Within ML-r2SCAN, a (114)-oriented surface of zirconium digermanide (I4_1/amd, tetragonal) is found to have a surface energy per unit area of 1.2 J m-2.